Fr5NbO4F2 (space group Amm2) by ML-r2SCAN meta-GGA -> hole density-of-states effective mass 8.1 mₑ